Surrogate-model predictions

* film of NaCl-type HoS(100) on tetragonal Ba2CaWO6(001): surrogate r2SCAN+rVV10 (remark: this method failed a lab check: work of separation) interface separation energy 1.3 J m⁻²
* film of loellingite FeAs2(001) on cubic BaSnO3(110): surrogate r2SCAN+rVV10 interface separation energy 1.56 J m⁻²
* Au(001) on top of MoC(10−11): surrogate r2SCAN+rVV10 (remark: this method has passed no lab check, and failed one on pairs that react) work of interfacial separation per unit area 2.87 J m⁻²
* Pna21 ZnCl2(100) on Fm-3m MnS(100): surrogate r2SCAN+rVV10 interface separation energy 0.61 J m⁻²
* film of tetragonal VNi3(112) on fluorite-type PrH2(110): surrogate r2SCAN+rVV10 interface separation energy 2.46 J m⁻²
* Al(111) on WB(110) (α-MoB structure): surrogate r2SCAN+rVV10 (remark: this method has passed no lab check, and failed one on pairs that react) work of interfacial separation per unit area 2.74 J m⁻²
* film of tetragonal W2B(211) on tetragonal FePd(101): surrogate r2SCAN+rVV10 interface separation energy 4.39 J m⁻²
* film of tetragonal V8N(110) on trigonal Mg3Nb6O11(01-12): surrogate r2SCAN+rVV10 (remark: this method failed a lab check: work of separation) interface separation energy 3.67 J m⁻²
* film of rhombohedral Pt3Te4(0001) on cubic CoAl(110): surrogate r2SCAN+rVV10 interface separation energy 1.47 J m⁻²
* film of hexagonal Sr(0001) on chalcopyrite CaGeN2(001): surrogate r2SCAN+rVV10 (remark: this method failed a lab check: work of separation) interface separation energy 1.89 J m⁻²
* Ir(001) on top of RuO2(101): surrogate r2SCAN+rVV10 (remark: this method has passed no lab check, and failed one on pairs that react) work of interfacial separation per unit area 3.1 J m⁻²
* film of MoSi2-type TaNi2(112) on zircon-type TbVO4(110): surrogate r2SCAN+rVV10 (remark: this method failed a lab check: work of separation) interface separation energy 2.05 J m⁻²
* film of zinc-blende BeTe(110) on monoclinic Cu2SiSe3(010): surrogate r2SCAN+rVV10 interface separation energy 1.18 J m⁻²
* film of hexagonal SrAg5(0001) on orthorhombic FeP2(001): surrogate r2SCAN+rVV10 (remark: this method failed a lab check: work of separation) interface separation energy 2.22 J m⁻²
* film of hexagonal Re(0001) on trigonal GeO2(10-10): surrogate r2SCAN+rVV10 (remark: this method failed a lab check: work of separation) interface separation energy 3.23 J m⁻²
* film of cubic TiC(100) on rock-salt KH(100): surrogate r2SCAN+rVV10 (remark: this method failed a lab check: work of separation) interface separation energy 0.42 J m⁻²
* Pm-3m Ca3SnO(100) on Fm-3m KBr(110): surrogate r2SCAN+rVV10 interface separation energy 0.46 J m⁻²
* I41md TaAs(001) on P-3m1 Ta2C(0001): surrogate r2SCAN+rVV10 interface separation energy 4.59 J m⁻²
* film of tetragonal VNi3(112) on orthorhombic ZrSi(111): surrogate r2SCAN+rVV10 interface separation energy 3.82 J m⁻²
* film of cubic Ca(100) on cubic SrTl(110): surrogate r2SCAN+rVV10 interface separation energy 1.13 J m⁻²
* film of tetragonal NbPd3(001) on L12 CuAu3(110): surrogate r2SCAN+rVV10 interface separation energy 3.71 J m⁻²
* Pnma GdAlO3(001) on P42/nmc HfO2(001): surrogate r2SCAN+rVV10 interface separation energy 1.79 J m⁻²
* film of cubic TiRu(111) on rhombohedral MgPSe3(0001): surrogate r2SCAN+rVV10 (remark: this method failed a lab check: work of separation) interface separation energy 2.43 J m⁻²
* Ag(001) on top of NiSi(210): surrogate r2SCAN+rVV10 (remark: this method has passed no lab check, and failed one on pairs that react) work of interfacial separation per unit area 2.24 J m⁻²